Estimates from a network trained on simulations for materials that may not exist (not first-principles results):

crystal, symmetry, theory, interband ε2 (1.25 eV)
Nb4Au2ScN, P-3m1, ML-r²SCAN, 35.6
Mg3RhBe3Si2, P-62m, ML-r²SCAN, 19.4
La3Au4Sb4O2, I4/mmm, ML-r²SCAN, 17.3
Ba2Mg, P-3m1, ML-r2SCAN+rVV10, 16.7
Sr2In3Cu4Ni13, P-3m1, ML-r²SCAN, 31.2
Ca2Pd7Al12, P-6, ML-r²SCAN, 29.5
ZrPt4Mn3, R-3m, ML-r²SCAN, 32.7
La2Ir4CuSn3, P-4m2, ML-r²SCAN, 26.9
La2BiAgGe4, Amm2, ML-r²SCAN, 31.8
Ti2MoSc2, C2/m, ML-r²SCAN, 32.8
Ag2MnAlS4, I-4, ML-r²SCAN, 2.13
Mg2ZrSc3Si2, C2221, ML-r²SCAN, 25.8
Mg3PGa3, C2/m, ML-r²SCAN, 20.4
Fe2AuB, P63/mmc, ML-r²SCAN, 30.6
Tb3Hf4Mn3As5O7, I-4m2, ML-r²SCAN, 3.27
Cr11AsIr5Rh7, Immm, ML-r²SCAN, 47.2
As2PtTe5, Cmcm, ML-r2SCAN+rVV10, 37.3
Sc7Rh2Se2, Imm2, ML-r²SCAN, 27.1
Ba6Y4Lu3Ag, P3m1, ML-r²SCAN, 25.1
Ba2Pt5Ga4, Fmmm, ML-r²SCAN, 27.5
Y8Ge3PTe4, R-3m, ML-r2SCAN+rVV10, 9.0
TiTa2Bi, P4/nmm, ML-r²SCAN, 28.8
Ca3Al3Zn3Pd4, Cm, ML-r²SCAN, 25.8
Pd2Zn3In2, P63/mmc, ML-r²SCAN, 21.0
Ta2Ti3, Fdd2, ML-r²SCAN, 39.8
Sc3Cu2Ga4, C2/m, ML-r²SCAN, 26.8
LaTiPtSn2, P4/nmm, ML-r²SCAN, 24.3
CaPtAg, P21/c, ML-r²SCAN, 22.9
ScTi2Ni2, P4/mbm, ML-r²SCAN, 34.9
Zr6Sc3Sb10Te2, Amm2, ML-r²SCAN, 19.0
Sc5W4Au, P4/mmm, ML-r²SCAN, 27.2
CaCuPd11, C2/m, ML-r²SCAN, 33.7